{"formula": "C2Pd3S8", "sg": "P-3m1", "case": "neutral palladium vacancy, Pd-rich regime", "xc": "ML-r2SCAN+rVV10", "E_f [eV]": 2.19}